Surrogate-model predictions for real and hypothetical materials (not first-principles results).

formula & method & interface energy [J/m²] \\
\hline
PtSi/3C-SiC(001) interface & ML-r2SCAN & 1.05 \\
Hf2Pd on In2AsP(110) & ML-r2SCAN & -0.04 \\
PdH on Si(110), with segregated N & ML-r2SCAN & -1.28 \\
TaB$_{2}$/Si(001) interface, with segregated As & ML-r2SCAN & 1.30 \\